Estimated by a model fitted to DFT

{"compound": "CaGe2O5(010) [P-1]/SnO(001) [P4/nmm] junction", "method": "ML-r2SCAN+rVV10", "work of separation (WoS) [J m-2]": 0.41}
{"compound": "K(110)/ScB2(10−11) interface", "method": "ML-r2SCAN+rVV10", "remark": "this method has passed no lab check, and failed one on pairs that react", "interfacial cleavage energy [J m-2]": 0.86}
{"compound": "YB2(10-11) [P6/mmm]/TaS3(10-2) [P2_1/m] junction", "method": "ML-r2SCAN+rVV10", "work of separation (WoS) [J m-2]": 1.69}
{"compound": "Gd3BiO3(20-1) [C2/m]/Rb2HgO2(001) [I4/mmm] junction", "method": "ML-r2SCAN+rVV10", "work of separation (WoS) [J m-2]": 1.01}
{"compound": "Co2MnSi(211) [Fm-3m]/NiAs(10-10) [P6_3/mmc] junction", "method": "ML-r2SCAN+rVV10", "work of separation (WoS) [J m-2]": 2.48}
{"compound": "NaLuS2(10-14) [R-3m]/CsPbCl3(110) [Pm-3m] junction", "method": "ML-r2SCAN+rVV10", "work of separation (WoS) [J m-2]": 0.41}
{"compound": "Fd-3m HfW2(111) on Fm-3m ScAs(100)", "method": "ML-r2SCAN+rVV10", "work of separation (WoS) [J m-2]": 2.99}
{"compound": "Ga3PO7(11-20) [R3m]/Ca4Bi2O(001) [I4/mmm] junction", "method": "ML-r2SCAN+rVV10", "work of separation (WoS) [J m-2]": 2.02}
{"compound": "TaAs2(10-1) [C2/m]/Hf3AlN(010) [Cmcm] junction", "method": "ML-r2SCAN+rVV10", "work of separation (WoS) [J m-2]": 3.89}
{"compound": "Sr(111)/MgO(001) interface", "method": "ML-r2SCAN+rVV10", "remark": "this method failed a lab check: a work of adhesion's change between two substrates", "interfacial cleavage energy [J m-2]": 0.27}
{"compound": "HfN(100) [Fm-3m]/ScPdSb(100) [F-43m] junction", "method": "ML-r2SCAN+rVV10", "remark": "this method failed a lab check: work of separation", "work of separation (WoS) [J m-2]": 1.93}
{"compound": "YPtSb(110) [F-43m]/Ag2O(100) [Pn-3m] junction", "method": "ML-r2SCAN+rVV10", "work of separation (WoS) [J m-2]": 2.86}
{"compound": "CoAl(110)/Si-terminated Ti3SiC2(0001) interface", "method": "ML-r2SCAN+rVV10", "remark": "this method has passed no lab check, and failed one on pairs that react", "interfacial cleavage energy [J m-2]": 3.77}
{"compound": "TiSi2(010) [Cmcm]/HoTl(100) [Pm-3m] junction", "method": "ML-r2SCAN+rVV10", "work of separation (WoS) [J m-2]": 3.15}
{"compound": "TbHg(110) [Pm-3m]/Cu3Ge(100) [Pmmn] junction", "method": "ML-r2SCAN+rVV10", "work of separation (WoS) [J m-2]": 2.29}
{"compound": "NbB2(10-11) [P6/mmm]/CuAlSe2(101) [I-42d] junction", "method": "ML-r2SCAN+rVV10", "remark": "this method failed a lab check: work of separation", "work of separation (WoS) [J m-2]": 1.12}
{"compound": "P4/mmm PdHg(101) on Pm-3n Mo3Ga(110)", "method": "ML-r2SCAN+rVV10", "work of separation (WoS) [J m-2]": 3.11}
{"compound": "Fm-3m NaI(100) on Ia-3 Sc2O3(100)", "method": "ML-r2SCAN+rVV10", "work of separation (WoS) [J m-2]": 0.6}
{"compound": "HfSiS(001) [P4/nmm]/ZnV2O6(10-1) [C2/m] junction", "method": "ML-r2SCAN+rVV10", "remark": "this method failed a lab check: work of separation", "work of separation (WoS) [J m-2]": 0.37}
{"compound": "P6/mmm YCu5(0001) on Fm-3m Na2Se(111)", "method": "ML-r2SCAN+rVV10", "remark": "this method failed a lab check: work of separation", "work of separation (WoS) [J m-2]": 1.09}
{"compound": "Cu(100) [Fm-3m]/MgPd(110) [Pm-3m] junction", "method": "ML-r2SCAN+rVV10", "work of separation (WoS) [J m-2]": 2.75}
{"compound": "Ca2SiO4(100) [Pnma]/BaBr2(100) [Pnma] junction", "method": "ML-r2SCAN+rVV10", "work of separation (WoS) [J m-2]": 0.63}
{"compound": "Cmcm ScGe(111) on Cmcm ZrSi2(010)", "method": "ML-r2SCAN+rVV10", "work of separation (WoS) [J m-2]": 2.38}
{"compound": "AgAlSe2(101) [I-42d]/MgGeP2(101) [I-42d] junction", "method": "ML-r2SCAN+rVV10", "work of separation (WoS) [J m-2]": 0.96}
{"compound": "HfO2(001) [P4_2/nmc]/LaN(100) [Fm-3m] junction", "method": "ML-r2SCAN+rVV10", "work of separation (WoS) [J m-2]": 1.88}
{"compound": "Hf5Te4(110) [I4/m]/NbB(001) [Cmcm] junction", "method": "ML-r2SCAN+rVV10", "work of separation (WoS) [J m-2]": 2.08}
{"compound": "MoC(10-10) [P-6m2]/Cr5B3(101) [I4/mcm] junction", "method": "ML-r2SCAN+rVV10", "work of separation (WoS) [J m-2]": 6.34}
{"compound": "Pnma Sr3GeO(010) on F-43m BeS(100)", "method": "ML-r2SCAN+rVV10", "work of separation (WoS) [J m-2]": 2.31}
{"compound": "FeNi(001) [P4/mmm]/Ti2Se(100) [Pnnm] junction", "method": "ML-r2SCAN+rVV10", "work of separation (WoS) [J m-2]": 3.79}
{"compound": "Pbcn Mo2C(101) on Pnma Ca3AsN(110)", "method": "ML-r2SCAN+rVV10", "remark": "this method failed a lab check: work of separation", "work of separation (WoS) [J m-2]": 2.18}
{"compound": "Bi2O2Te(112) [I4/mmm]/KNdTe2(10-11) [R-3m] junction", "method": "ML-r2SCAN+rVV10", "work of separation (WoS) [J m-2]": 0.49}
{"compound": "Pd2Si(0001) [P-62m]/Zr2InN(0001) [P6_3/mmc] junction", "method": "ML-r2SCAN+rVV10", "work of separation (WoS) [J m-2]": 4.36}